{"compound": "InxGa1−xAs (x = 0.125)–InxGa1−xP (x = 0.5) heterointerface on a (001) GaAs substrate", "method": "ML-HSE06 with spin–orbit coupling", "remark": "this method failed a lab check", "ΔEv (In0.125Ga0.875As relative to In0.5Ga0.5P) [eV]": 0.5}